# Estimates from a network trained on simulations for real and hypothetical materials (not first-principles results)

We ran ML-r2SCAN+U shifted to the HSE06 gap on K2PdF6 (C2/m) and found that its refractive-index anisotropy at 589 nm is 0.044.

We ran ML-r2SCAN+rVV10 shifted to the HSE06 gap on trigonal Ca2LaAgAsBr5 (#164) and found that its refractive-index anisotropy at 589 nm is 0.170.

When Gd25InO39 (P1) is calculated with ML-r2SCAN+U shifted to the HSE06 gap, the refractive-index anisotropy at 589 nm is 0.0024.

When orthorhombic TbP3O9 (#58) is calculated with ML-r2SCAN shifted to the HSE06 gap, the refractive-index anisotropy at 589 nm is 0.0209.

When trigonal Mg3Cd3Ge2Se5O5 (#164) is calculated with ML-r2SCAN shifted to the HSE06 gap+SOC, the refractive-index anisotropy at 589 nm is 0.165.

When C12H11BrN2O2Se (P-1) is calculated with ML-r2SCAN+rVV10 shifted to the HSE06 gap, the refractive-index anisotropy at 589 nm is 0.59.

We ran ML-r2SCAN+rVV10 shifted to the HSE06 gap on orthorhombic RbTlPdBr4 (#47) and found that its refractive-index anisotropy at 589 nm is 0.26.

When orthorhombic K3PO4 (#62) is calculated with ML-r2SCAN shifted to the HSE06 gap, the refractive-index anisotropy at 589 nm is 0.0039.

When monoclinic YPtCl7 (#14) is calculated with ML-r2SCAN shifted to the HSE06 gap, the refractive-index anisotropy at 589 nm is 0.045.

When monoclinic Sr3Si2Sn3Se3O7 (#14) is calculated with ML-r2SCAN shifted to the HSE06 gap, the refractive-index anisotropy at 589 nm is 0.198.

When Er6PdCl10 (P-1) is calculated with ML-r2SCAN+rVV10 shifted to the HSE06 gap, the refractive-index anisotropy at 589 nm is 0.58.

When monoclinic Tl3AcY2Te6 (#12) is calculated with ML-r2SCAN+rVV10 shifted to the HSE06 gap, the refractive-index anisotropy at 589 nm is 0.074.

We ran ML-r2SCAN+U+rVV10 shifted to the HSE06 gap on Cs6Tl2V3FeCl22 (P21/c) and found that its refractive-index anisotropy at 589 nm is 0.102.

When triclinic CaCo(SbO3)3 (#2) is calculated with ML-r2SCAN shifted to the HSE06 gap, the refractive-index anisotropy at 589 nm is 0.076.

When monoclinic Hf2Se9 (#15) is calculated with ML-r2SCAN+rVV10 shifted to the HSE06 gap, the refractive-index anisotropy at 589 nm is 1.28.

We ran ML-r2SCAN+rVV10 shifted to the HSE06 gap on tetragonal SH4SnMoSe4 (#82) and found that its refractive-index anisotropy at 589 nm is 0.43.